Estimates for ideal, clean interfaces

Nb4AlC3(0001)/Th3N4(0001) stack by surrogate r²SCAN+rVV10 (remark: this method failed a lab check: work of separation) → work of interfacial separation 2.62 J/m^2
CaTi2O4(001)/ZnO2H2(001) stack by surrogate r²SCAN+rVV10 (remark: this method failed a lab check: work of separation) → work of interfacial separation 1.7 J/m^2
Zr5Al3C(10-10)/AgCuS(110) stack by surrogate r²SCAN+rVV10 (remark: this method failed a lab check: work of separation) → work of interfacial separation 2.62 J/m^2
I4/mmm In(110) on Pnma BaBr2(100) by surrogate r²SCAN+rVV10 (remark: this method failed a lab check: work of separation) → work of interfacial separation 0.26 J/m^2
SrBiO3(10-1)/RbTmO2(10-14) stack by surrogate r²SCAN+rVV10 → work of interfacial separation 0.86 J/m^2
I4/mmm Gd2BiO2(001) on P-421c Pd4Se(100) by surrogate r²SCAN+rVV10 → work of interfacial separation 3.53 J/m^2
Ru5Si3(100)/MoP2(010) stack by surrogate r²SCAN+rVV10 → work of interfacial separation 3.39 J/m^2
AuSn(10-11)/MgAu(111) stack by surrogate r²SCAN+rVV10 → work of interfacial separation 1.94 J/m^2